Table 1. Selected properties of Ag3SbSe3. ML-estimated formation enthalpy per atom: -0.17 eV atom⁻¹

Table 1. Selected properties of Ti1.8Al1.2BiO7. ML-estimated forbidden gap: 3.5 eV

Table 1. Selected properties of Ge0.1Pb0.9S. ML-estimated forbidden gap: 0.47 eV

Table 1. Selected properties of Zr3Mn2C3N2. ML-estimated Poisson's ratio: 0.26

Table 1. Selected properties of Ag3Fe4O7. ML-estimated forbidden gap: 1.7 eV

Table 1. Selected properties of K2Hg3I8. ML-estimated bulk modulus B: 12.8 gigapascals

Table 1. Selected properties of Co3S3O10. ML-estimated forbidden gap: 3.8 eV

Table 1. Selected properties of Yb5Ga4As4. ML-estimated Debye temperature Θ_D: 220 K

Table 1. Selected properties of SrSb2Tm. ML-estimated lattice component of the thermal conductivity: 1.76 W/(m K)

Table 1. Selected properties of Ba5La2Zn2B4O16. ML-estimated forbidden gap: 4.9 eV

Table 1. Selected properties of GdZnO3. ML-estimated static dielectric constant ε_s: 25.6

Table 1. Selected properties of AlIn4As5. ML-estimated elastic constant C11: 79 gigapascals

Table 1. Selected properties of SrSiAg2Se4. ML-estimated forbidden gap: 1.5 eV

Table 1. Selected properties of SbCNOF4. ML-estimated static dielectric constant ε_s: 8.2

Table 1. Selected properties of PrHCl2. ML-estimated forbidden gap: 4.1 eV

Table 1. Selected properties of Li2Ca2Se3O12. ML-estimated static dielectric constant ε_s: 9.2